Estimated by a model fitted to DFT

## P-31m Ta2N(0001) on R-3m RbPrSe2(0001)
ML-predicted r2SCAN+rVV10 results
remark: this method failed a lab check: work of separation
separation work: 0.7 J/m2

## orthorhombic Au2O3(110)/hexagonal WSe2(0001)
ML-predicted r2SCAN+rVV10 results
separation work: 0.8 J/m2